Estimated by a model fitted to DFT

According to ML-estimated HSE06, B on C's site next to Ga on C's site in diamond (C) (remark: shallow levels aren't counted) has a 0/-1 level relative to the VBM of 2.08 eV. At the surrogate HSE06 level, a complex of Sc substituting for Si and substitutional Se on the O sublattice in hafnon, HfSiO4 (remark: shallow levels aren't counted) shows a transition level above valence band (-1/-2) of 7.22 eV. According to ML-predicted HSE06, the Pd_Si-N_i complex in silicon has a binding energy (positive if they attract) (Fermi level at the valence band's top) of 0.87 eV. According to ML-predicted HSE06, Ge on the Al sublattice paired with a single Sn atom replacing Al at nearest-neighbour distance in wurtzite AlN [P63mc] has a binding energy of the pair in charge state 0 of 0.68 eV. According to ML-predicted HSE06, the first-neighbour pair formed by substitutional Ba on the Al site and Cl substituting for O in α-Al2O3 has a binding energy (positive if they attract) (between neutral defects) of 7.78 eV. At the ML-estimated HSE06 level, interstitial Li immediately neighbouring an interstitial Co atom in 2H-WS2 [P63/mmc] shows a binding energy for Co_i(0) + Li_i(+1) → Co_i–Li_i(+1) of -0.01 eV. At the ML-predicted r2SCAN level, the interstitial La atom in the +3 charge state in ZnTe [F-43m] (zinc-blende) shows a migration barrier of 1.26 eV. According to ML-HSE06, the Ga_Si-S_Si pair in 4H-SiC [P63mc] (remark: shallow levels aren't counted) has a transition level above valence band (0/-1) of 2.75 eV. According to surrogate r2SCAN, La_Ga with a neighbouring V_Ga [-3] in Ga2O3 (β-phase) has an activation energy for migration of 2.45 eV. At the ML-predicted HSE06 level, substitutional Se on the O site and one Mo atom in place of a host Zr atom on neighbouring sites in monoclinic ZrO2 [P21/c] shows a binding energy of the pair in charge state -1 of 0.56 eV. According to estimated HSE06, the B_Si-Cr_i pair in β-Si3N4 has a binding energy (positive if they attract) (B_Si(-1) + Cr_i(+1) → B_Si–Cr_i(0)) of 1.43 eV. According to ML-HSE06, Re migration by the interstitial mechanism in TiO2 [I41/amd] (anatase, charge +5) has a rate-limiting migration barrier of 1.77 eV. At the estimated HSE06 level, the Sn-on-Ga substitution with K at an interstitial site as its nearest neighbour in ZB GaAs shows a binding energy (positive if they attract) (Sn_Ga(+1) + K_i(+1) + 2 e⁻ → Sn_Ga–K_i(0)) of -0.07 eV. At the ML-predicted HSE06 level, F at a site normally held by O with the F interstitial as its nearest neighbour in ceria (CeO2) [Fm-3m] (remark: shallow levels aren't counted) shows a transition level above valence band (+1/0) of 0.67 eV. According to ML-estimated HSE06, N on O's site next to Sc on Hf's site in o-HfO2 [Pca21] (remark: shallow levels aren't counted) has a +2/+1 thermodynamic level below the CBM of 4.18 eV. At the ML-predicted HSE06 level, a single In atom replacing P adjacent to an extra Cl atom between lattice sites in zinc-blende InP shows a binding energy (positive if they attract) (In_P(+1) + Cl_i(+1) → In_P–Cl_i(+2)) of 0.34 eV. According to surrogate HSE06, the As_Ge-Zn_Ge complex in germanium has a binding energy (positive if they attract) (between neutral defects) of 1.62 eV. According to ML-HSE06, a complex of O on the Hf sublattice and the Li interstitial at nearest-neighbour separation in HfZrO4 [Pc] (an ordered alloy) (remark: shallow levels aren't counted) has a transition level above valence band (+2/+1) of 1.23 eV. According to ML-HSE06, the Y_Sc-Li_i pair in cubic Sc2O3 [Ia-3] has a binding energy (positive if they attract) (Y_Sc(0) + Li_i(+1) → Y_Sc–Li_i(+1)) of 0.02 eV. According to estimated HSE06, a single Al atom replacing Ga and the K interstitial on neighbouring sites in zinc-blende GaSb [F-43m] has an energy released by the reaction Al_Ga(0) + K_i(+1) → Al_Ga–K_i(+1) of 0.03 eV. At the estimated HSE06 level, the Ni interstitial as a nearest neighbour of a single S vacancy in zinc-blende ZnS shows a stabilization energy of the pair in v_S(0) + Ni_i(0) → v_S–Ni_i(0) of 0.96 eV. According to surrogate HSE06, a nearest-neighbor pair of a N atom occupying an O site and Ca in place of one Mg atom in rock-salt MgO has a binding energy when E_F lies at the valence band's top of 0.13 eV. At the ML-HSE06 level, N replacing a Si atom beside substitutional Fe on the Si sublattice in SiGe, ordered as zinc blende (the real alloy is random) shows a reaction energy gain for Fe_Si(0) + N_Si(0) → Fe_Si–N_Si(0) of 0.29 eV. According to ML-predicted HSE06, Zn in place of one Y atom beside Ca substituting for Y in bixbyite Y2O3 has a pair binding energy at total charge -1 of 0.27 eV.